Estimated by a model fitted to DFT

Compound	Functional	Remark	Interfacial work of separation [J/m^2]
Zn2PN3(100) with a MgCN2(01-12) overlayer	estimated r²SCAN+rVV10	-	0.58
PrH2(111) with an AlB2(0001) overlayer	estimated r²SCAN+rVV10	-	2.36
Pmc21 ScAlN2(110) [wurtzite (10-10)] on P4/nmm SrHCl(001)	estimated r²SCAN+rVV10	-	0.45
Bi2Se3(0001) with a ThSe(100) overlayer	estimated r²SCAN+rVV10	this method failed a lab check: work of separation	1.22
Rb2PtCl6(110) with an InBi(001) overlayer	estimated r²SCAN+rVV10	this method failed a lab check: work of separation	0.3
ErAs(100) with a Ba2Nb5O9(001) overlayer	estimated r²SCAN+rVV10	-	1.76
P63/mmc Hf(10-11) on P63/mmc K3P(10-10)	estimated r²SCAN+rVV10	this method failed a lab check: work of separation	1.14
P6422 TaSi2(10-10) on Fd-3m YPt2(110)	estimated r²SCAN+rVV10	-	3.72
CaMg2Bi2(0001) with a Co2Al9(101) overlayer	estimated r²SCAN+rVV10	this method failed a lab check: work of separation	1.44
Sc2C(0001) with a TaNi3(001) overlayer	estimated r²SCAN+rVV10	-	3.84
Sb2S3(100) with a ScSe(100) overlayer	estimated r²SCAN+rVV10	this method failed a lab check: work of separation	0.94
InSe(0001) (P-6m2) with a CrB(111) overlayer	estimated r²SCAN+rVV10	this method failed a lab check: work of separation	0.63
Fm-3m LaBi(100) on R-3c GaF3(10-14)	estimated r²SCAN+rVV10	this method failed a lab check: work of separation	1.1
P-62m SrAs(10-10) on P63/mmc LaSeF(10-10)	estimated r²SCAN+rVV10	-	1.06
BaSiN2(010) with a trigonal SiO2(10-10) overlayer	estimated r²SCAN+rVV10	-	1.15
Nb5Si3(100) with a TiSi(210) overlayer	estimated r²SCAN+rVV10	-	3.6